Estimates for ideal, clean interfaces

With surrogate r²SCAN+rVV10, we obtain for Fm-3m Rb2Se (111) covered by P-3m1 Ti2O (10-10) (remark: this method failed a lab check: work of separation) a work of separation of 1.06 J/m^2.
Calculations on I41/amd Sn (101) covered by Fd-3m LiZn (111) with surrogate r²SCAN+rVV10 yield a work of separation of 1.36 J/m^2.
With surrogate r²SCAN+rVV10, we obtain for Fd-3m C (110) covered by Pnnm OsP2 (010) a work of separation of 3.21 J/m^2.
With surrogate r²SCAN+rVV10, we obtain for R-3m KLaTe2 (10-14) covered by P63/mmc Ti2GaC (0001) (remark: this method failed a lab check: work of separation) a work of separation of 1.52 J/m^2.
With surrogate r²SCAN+rVV10, we obtain for P4mm BaTiO3 (210) covered by R-3m Sr2NBr (10-14) a work of separation of 2.23 J/m^2.
Calculations on P42/nmc HgI2 (001) covered by P4/nmm SrTiN2 (001) with surrogate r²SCAN+rVV10 yield a work of separation of 0.48 J/m^2.
Calculations on I4/mcm Co2B (110) covered by Cmcm BaPd (010) with surrogate r²SCAN+rVV10 yield a work of separation of 2.05 J/m^2.
With surrogate r²SCAN+rVV10, we obtain for Fm-3m LiI (100) covered by P213 CoSi (110) (remark: this method failed a lab check: work of separation) a work of separation of 0.34 J/m^2.
With surrogate r²SCAN+rVV10, we obtain for a film of Ni (001) on Si-terminated Ti3SiC2 (0001) (remark: this method has passed no lab check, and failed one on pairs that react) a work of separation of 5.14 J/m^2.
With surrogate r²SCAN+rVV10, we obtain for a film of Ir (111) on MoN (0001) (remark: this method has passed no lab check, and failed one on pairs that react) a work of separation of 3.25 J/m^2.
With surrogate r²SCAN+rVV10, we obtain for P21/m Ta2Se3(10-1) on P-3m1 CaZn2As2(0001) (remark: this method failed a lab check: work of separation) a work of separation of 0.46 J/m^2.
With surrogate r²SCAN+rVV10, we obtain for Cd(0001) on SrMoO3(110) (cubic perovskite structure) (remark: this method has passed no lab check, and failed one on pairs that react) a work of separation of 0.79 J/m^2.
Calculations on a film of Bi (0001) on ScB2 (10−11) with surrogate r²SCAN+rVV10 (remark: this method has passed no lab check, and failed one on pairs that react) yield a work of separation of 1.21 J/m^2.
With surrogate r²SCAN+rVV10, we obtain for Fm-3m Mg2Sn (110) covered by Pm-3m TbMg (110) (remark: this method failed a lab check: work of separation) a work of separation of 1.51 J/m^2.
With surrogate r²SCAN+rVV10, we obtain for P4/mmm TiAlN2 (001) [rock salt (100)] covered by I41/amd WB (112) a work of separation of 2.65 J/m^2.
With surrogate r²SCAN+rVV10, we obtain for I4mm Pb2ZrTiO6 (110) [perovskite (100)] covered by P6/mmm YB2 (11-20) (remark: this method failed a lab check: work of separation) a work of separation of 1.92 J/m^2.